Approximate values: calculated results with some random noise added.

Going by approximate HSE06, the binding energy of the complex for neutral defects (positive means attraction) for nitrogen incorporated on the oxygen sublattice neighboring the oxygen vacancy in rhombohedral AlLaO3 should be about 2.24 eV.
Next is silicon incorporated on the indium sublattice neighboring tellurium incorporated on the arsenic sublattice in CuAu-type GaInAs2 (an ordered alloy), where approximate HSE06 puts the binding energy of the complex for neutral defects (positive means attraction) at -0.28 eV.
The energy change on moving the impurity from bulk germanium to the interface that approximate r²SCAN assigns to Se in place of Ge or Si at the interface of Ge on Si(001) (0.84×10¹⁴ per cm²) is -0.12 eV.
According to approximate r2SCAN (VASP, relaxed), the segregation energy with respect to a bulk site for B_Si at the a-Ti0.50Si0.50/Si contact (plane 3, site 1, 4 Si neighbours, wide sample 1) equals about -0.87 eV.
For a system consisting of Zr5Si3/Si (001), with Ti segregation (remark: this method failed its lab check), the approximate r2SCAN with HSE06 band edges EF − Ev at the interface is 1.4 eV.
As for aluminum incorporated on the silicon sublattice neighboring magnesium incorporated on the silicon sublattice in low quartz (SiO2) (remark: the host may rearrange around Al_Si–Mg_Si(0); the host may rearrange around Mg_Si(0)), the binding energy of the complex for neutral defects (positive means attraction) with approximate HSE06 comes out at about 1.99 eV.
For reference, the approximate HSE06 migration barrier in all three dimensions for W_i diffusion in zinc blende GaAs (neutral) (remark: At the highest saddle the closed shell isn't the lowest electronic state; If the spin changes on the way, to 2 unpaired electrons, the barrier in r2SCAN in the smaller cell could be as low as 1.54 eV) is about 2.24 eV.
Applied to S on Ge's site next to Si on Ge's site in diamond-cubic Ge (Fd-3m), approximate r²SCAN gives the minimum energy found with respect to the nearest pair for charge +2 and defect–defect distance 5.68 Å as about -0.1 eV.
Based on approximate r²SCAN, the band offset shift (AlN − GaN) for Mn in place of Al or Ga at the interface of AlN on GaN(0001) (2.85×10¹⁴ per cm²) (remark: a nearly equal site gives another shift) is estimated at -0.17 eV.
